crystal & theory & remark & formation energy [eV/atom] \\
\hline
amorphous Hf63Ta37 oxynitride with 10% N & ML-r²SCAN+rVV10 & a learned potential made the glass & -3.27 \\
non-crystalline Mg$_{0.52}$Hf$_{0.43}$Ti$_{0.05}$O$_{1.48}$ & ML-r²SCAN+rVV10 & a learned potential made the glass & -3.36 \\
a-B$_{20}$C$_9$Fe$_{71}$ & ML-DFT-r2SCAN & a learned potential made the glass & 0.09 \\
a-B$_{21}$Hf$_{35}$Ta$_{44}$ & ML-DFT-r2SCAN & a learned potential made the glass & -0.09 \\
non-crystalline H$_{29}$Si$_8$Ti$_{63}$ (ρ = 1.920 g/cm³) & ML-r²SCAN+rVV10 & a learned potential made the glass & -0.25 \\
amorphous Te49La48Al3 oxide & ML-r²SCAN+rVV10 & a learned potential made the glass & -2.39 \\
non-crystalline K$_{0.82}$Ca$_{0.14}$Si$_{0.04}$O$_{0.63}$ & ML-r²SCAN+rVV10 & a learned potential made the glass & -1.79 \\
non-crystalline B$_{82}$N$_{18}$ (ρ = 2.865 g/cm³) & ML-r²SCAN+rVV10 & a learned potential made the glass & -0.12 \\
amorphous Ge17Si19As9Te55 & ML-r²SCAN+rVV10 & a learned potential made the glass & 0.05 \\
amorphous Hf59Zr22Al19 oxide & ML-r²SCAN+rVV10 & a learned potential made the glass & -3.63 \\
non-crystalline Hf$_{0.51}$Zr$_{0.34}$Ba$_{0.08}$In$_{0.07}$O$_{1.885}$ & ML-r²SCAN+rVV10 & a learned potential made the glass & -3.57 \\
a-Co$_{54}$Hf$_{13}$Ni$_{33}$ & ML-DFT-r2SCAN & a learned potential made the glass & -0.05 \\
non-crystalline Al$_{0.62}$Mg$_{0.23}$La$_{0.15}$O$_{1.385}$ & ML-r²SCAN+rVV10 & a learned potential made the glass & -3.27 \\
non-crystalline Co$_{23}$Fe$_{19}$P$_{41}$Ta$_{17}$ & ML-DFT-r2SCAN & a learned potential made the glass & -0.36 \\
amorphous Mo37Si32W21Mn10 & ML-DFT-r2SCAN & a learned potential made the glass & 0.00 \\
amorphous B71N22H7 at 2.469 g/cm³ & ML-r²SCAN+rVV10 & a learned potential made the glass & -0.27 \\